YCuZnAs2 [P3m1] was studied in ML-r²SCAN shifted to the HSE06 gap, where its static index of refraction (electronic only) equals 3.93.

Within ML-r²SCAN+rVV10 shifted to the HSE06 gap, Se16H13HfRh3 [P-1] is found to have a static index of refraction (electronic only) of 2.66.

feldspar-type SrGa2Si2O8 was studied in ML-r²SCAN shifted to the HSE06 gap, where its static index of refraction (electronic only) equals 1.61.

RbLiMgPo2 [I-4m2] was studied in ML-r²SCAN+rVV10 shifted to the HSE06 gap, where its static index of refraction (electronic only) equals 2.38.

LiLaSe2 [R-3m] was studied in ML-r²SCAN+rVV10 shifted to the HSE06 gap, where its static index of refraction (electronic only) equals 2.47.

Ba3K2S4 [C2/m] was studied in ML-r²SCAN+rVV10 shifted to the HSE06 gap, where its static index of refraction (electronic only) equals 1.98.

Within ML-r²SCAN shifted to the HSE06 gap, ZrOTe [P4/nmm] is found to have a static index of refraction (electronic only) of 3.20.

CeCoNiO6 [P312] was studied in ML-r²SCAN+U shifted to the HSE06 gap, where its static index of refraction (electronic only) equals 2.88.

K2W2O7 [C2/m] was studied in ML-r²SCAN shifted to the HSE06 gap, where its static index of refraction (electronic only) equals 1.76.

Zn3MnGa8O16 [P-4m2] was studied in ML-r²SCAN+U shifted to the HSE06 gap, where its static index of refraction (electronic only) equals 1.88.

MgGa2Cl8 [C2/c] was studied in ML-r²SCAN+rVV10 shifted to the HSE06 gap, where its static index of refraction (electronic only) equals 1.72.

Within ML-r²SCAN+rVV10 shifted to the HSE06 gap, CsLiMgCl4 [P2_1/m] is found to have a static index of refraction (electronic only) of 1.62.

Within ML-r²SCAN shifted to the HSE06 gap, In3NSe3 [C2/c] is found to have a static index of refraction (electronic only) of 2.86.

Within ML-r²SCAN shifted to the HSE06 gap, Cs3Ag21Sb4P4S24 [Cm] is found to have a static index of refraction (electronic only) of 2.56.

Rb7Cs5O6 [Cmc21] was studied in ML-r²SCAN+rVV10 shifted to the HSE06 gap, where its static index of refraction (electronic only) equals 1.84.

Sr3MoO6 [P2_1/c] was studied in ML-r²SCAN shifted to the HSE06 gap, where its static index of refraction (electronic only) equals 2.08.